Pm-3m NbO(100) on Fm-3m MgSe(100) was studied in ML-r²SCAN+rVV10 (remark: this method failed a lab check), where its work per unit area to separate the interface into two free surfaces equals 1.51 J/m^2.

the hexagonal V2AlC (0001)/orthorhombic SrGa2Te4 (010) interface was studied in ML-r²SCAN+rVV10 (remark: this method failed a lab check), where its work per unit area to separate the interface into two free surfaces equals 1.81 J/m^2.

the cubic Cu (110)/hexagonal WS2 (0001) interface was studied in ML-r²SCAN+rVV10 (remark: this method failed a lab check), where its work per unit area to separate the interface into two free surfaces equals 0.97 J/m^2.

Within ML-r²SCAN+rVV10, the cubic SrZrO3 (110)/monoclinic Pt3Si (10-1) interface (remark: this method failed a lab check) is found to have a work per unit area to separate the interface into two free surfaces of 1.82 J/m^2.

the cubic BaMoO3 (110)/hexagonal MoTe2 (0001) interface was studied in ML-r²SCAN+rVV10 (remark: this method failed a lab check), where its work per unit area to separate the interface into two free surfaces equals 0.42 J/m^2.

the hexagonal C (0001)/cubic ThP (100) interface was studied in ML-r²SCAN+rVV10 (remark: this method failed a lab check), where its work per unit area to separate the interface into two free surfaces equals 0.60 J/m^2.

Within ML-r²SCAN+rVV10, P3121 GaPO4(0001) on C2/c SrGa4O7(100) (remark: this method failed a lab check) is found to have a work per unit area to separate the interface into two free surfaces of 2.44 J/m^2.

the orthorhombic CuTe (001)/tetragonal Sn (100) interface was studied in ML-r²SCAN+rVV10 (remark: this method failed a lab check), where its work per unit area to separate the interface into two free surfaces equals 0.43 J/m^2.